Surrogate-model predictions

formula & space group & system & theory & result \\
\hline
α-quartz SiO2 & - & complex of a F interstitial and a Na_i interstitial & ML-estimated HSE06 & charge-conserving binding energy for F_i(-1) + Na_i(-1) → F_i–Na_i(-2) -0.08 eV \\
HfZrO4 & Pc & Cd_Zr-Te_O pair, an ordered alloy & ML-HSE06 & pair binding energy at total charge 0 1.79 eV \\
α-SnO & P4/nmm & nearest-neighbour configuration of substitutional Na on the Sn site and an interstitial F atom & ML-estimated HSE06 & binding energy (positive if they attract) (between neutral defects) 0.96 eV \\
monoclinic HfO2 & - & Fe_Hf-F_i complex & ML-HSE06 & binding energy with pair and constituents neutral 0.64 eV \\
rutile TiO2 & - & nearest-neighbour pair of the Ca-on-Ti substitution and substitutional B on the Ti site & surrogate HSE06 & charge-conserving binding energy for B_Ti(-1) + Ca_Ti(-2) → B_Ti–Ca_Ti(-3) 0.25 eV \\
diamond cubic Si & Fd-3m & nearest-neighbor pair of a Ni atom at an interstitial site and an extra, interstitial Ni atom & ML-estimated HSE06 & binding energy in the neutral charge state 0.12 eV \\
hafnon, HfSiO4 & - & nearest-neighbour pair of one W atom in place of a host Si atom and the Hf vacancy & ML-predicted HSE06 & binding energy (positive if they attract) (W_Si(+2) + v_Hf(-4) → W_Si–v_Hf(-2)) 3.48 eV \\
β-Ga2O3 & - & nearest-neighbor pair of an extra, interstitial Mn atom and Sn at a Ga site & ML-estimated HSE06 & charge-conserving binding energy for Sn_Ga(+1) + Mn_i(+1) → Sn_Ga–Mn_i(+2) -0.45 eV \\
SiGe, ordered as zinc blende (the real alloy is random) & - & S_Si substitution next to a Ta_Ge substitution & ML-estimated HSE06 & stabilization energy of the pair in S_Si(+1) + Ta_Ge(+1) → S_Si–Ta_Ge(+2) 0.17 eV \\
bulk hexagonal BN & - & P on N's site next to Si on B's site & ML-estimated HSE06 & binding energy (positive if they attract) (P_N(0) + Si_B(-1) → P_N–Si_B(-1)) 1.24 eV \\
wurtzite AlN & - & lithium on the aluminum site paired with manganese in place of one aluminum atom & ML-predicted HSE06 & binding energy (positive if they attract) (Li_Al(0) + Mn_Al(+2) → Li_Al–Mn_Al(+2)) 0.47 eV \\
α-Al2O3 & - & Ca on the Al site paired with Re substituting for Al & ML-HSE06 & equilibrium binding energy at the conduction band's bottom -0.55 eV \\
zinc-blende GaAs & F-43m & single Ga atom replacing As adjacent to the Y_Ga substitutional defect & ML-predicted HSE06 & E_B (neutral) 0.33 eV \\
zinc-blende CdTe & - & nearest-neighbor pair of a Ni atom at an interstitial site and the Cd vacancy & ML-predicted HSE06 & binding energy (positive if they attract) (between neutral defects) 1.37 eV \\
germanium & - & Te_Ge substitutional defect and an extra Ge atom between lattice sites on neighbouring sites & ML-predicted HSE06 & binding energy (positive if they attract) (Fermi level at the valence band's top) -0.67 eV \\
4H-SiC & - & Ge substituting for C next to substitutional Se on the C sublattice & ML-estimated HSE06 & energy released by the reaction Ge_C(0) + Se_C(+2) → Ge_C–Se_C(+2) -0.08 eV \\
A-La2O3 & - & C at an O site paired with Hf replacing a La atom & ML-predicted HSE06 & binding energy at E_F = the conduction band's bottom 0.38 eV \\
2H-WSe2 & P63/mmc & Mn at a site normally held by W next to the As_Se substitutional defect & ML-predicted HSE06 & association energy for As_Se(-1) + Mn_W(0) → As_Se–Mn_W(-1) -0.03 eV \\
InGaZnO4 & P2/m & calcium in place of one zinc atom next to an extra, interstitial hydrogen atom, an ordered alloy & ML-HSE06 & binding energy (positive if they attract) (between neutral defects) 0.18 eV \\
Cu2O & Pn-3m & P_Cu substitutional defect and the Li-on-Cu substitution on neighbouring sites & ML-HSE06 & defect-pair binding energy for Li_Cu(0) + P_Cu(+1) → Li_Cu–P_Cu(+1) 0.25 eV \\
rutile SnO2 & - & O_Sn-Cr_i pair & ML-HSE06 & complex binding energy, O_Sn(0) + Cr_i(+3) → O_Sn–Cr_i(+3) 1.99 eV \\
rutile GeO2 & - & Al_Ge substitution paired with Na on the Ge site & ML-predicted HSE06 & binding energy (positive if they attract) (Al_Ge(0) + Na_Ge(+1) → Al_Ge–Na_Ge(+1)) 1.04 eV \\
MgO & Fm-3m & nearest-neighbour pair of O occupying one Mg site and substitutional Li on the Mg site & ML-estimated HSE06 & binding energy (positive if they attract) (between neutral defects) 3.37 eV \\
alpha-GaN & - & F_i-Mn_i pair & surrogate HSE06 & binding energy (positive if they attract) (F_i(0) + Mn_i(+2) → F_i–Mn_i(+2)) 1.65 eV \\
bulk 2H-MoS2 & - & Ca_Mo-Ga_Mo pair & ML-predicted HSE06 & fixed-charge binding energy for Ca_Mo(-2) + Ga_Mo(-1) → Ca_Mo–Ga_Mo(-3) -0.04 eV \\
m-ZrO2 & - & complex of interstitial O and substitutional Be on the Zr site at nearest-neighbour separation & ML-predicted HSE06 & complex binding energy for total charge -4 -0.22 eV \\
zinc-blende BAs & - & P on As's site next to Sc on B's site & ML-predicted HSE06 & binding energy (Fermi level at mid-gap) 0.39 eV \\
orthorhombic Si2N2O & - & one Na atom in an interstitial position with Cu substituting for Si as its nearest neighbour & estimated HSE06 & charge-neutral pair binding energy 6.11 eV \\
zinc-blende InP & - & single N atom replacing P immediately neighbouring the Ga_In substitutional defect & ML-HSE06 & energy released by the reaction Ga_In(0) + N_P(0) → Ga_In–N_P(0) -0.11 eV \\
beta-Si3N4 & - & Sb replacing a Si atom paired with substitutional Sn on the Si sublattice & ML-predicted HSE06 & pair binding energy (Sb_Si(-1) + Sn_Si(-2) → Sb_Si–Sn_Si(-3)) -0.36 eV \\
C & Fd-3m & S at a site normally held by C in the first coordination shell of one O atom in an interstitial position & ML-HSE06 & binding energy at E_F = mid-gap 3.27 eV \\
B4 ZnO & - & F-on-O substitution and one P atom in place of a host O atom on neighbouring sites & ML-predicted HSE06 & binding energy (positive if they attract) (F_O(+1) + P_O(-1) → F_O–P_O(0)) 0.58 eV \\